| Compound | Space group | System | Theory | Remark | Result |
|---|---|---|---|---|---|
| ullmannite-type BiIrS | - | iridium–bismuth anti-site defect pair, charge: 0 | ML-r2SCAN | - | swap energy ΔE_swap for two nearby atoms 5.2 eV |
| (001)-oriented KRbSiSeS₂ surface | C2/m | from the bulk band edges | ML-r2SCAN+rVV10 | - | valence band maximum below the vacuum level 4.7 eV |
| Al₆Ac₄O₁₅ | Ima2 | - | ML-r2SCAN | without LO-TO splitting | highest phonon wavenumber at q = 0 (without LO–TO splitting) 870 cm⁻¹ |
| AsSeBr | P2₁/m | - | ML-r2SCAN+rVV10 | without LO-TO splitting | highest phonon wavenumber at q = 0 (without LO–TO splitting) 266 cm⁻¹ |
| VTe₂/HfSe₂ monolayer contact | - | - | ML-r2SCAN+rVV10 | - | unrelaxed work of separation W_sep 0.3 J/m2 |
| Mo₄Zr | C2/m | - | ML-r2SCAN | - | plasma energy 6.1 eV |
| Pt(001)/Mg₂SiO₄(100) (olivine structure) interface | - | - | ML-r2SCAN+rVV10 with HSE06 band edges | - | electron barrier height 4.1 eV |
| (211)-oriented Al₂GeTe surface | I4̄2d | - | ML-r2SCAN | - | surface energy 0.8 J/m2 |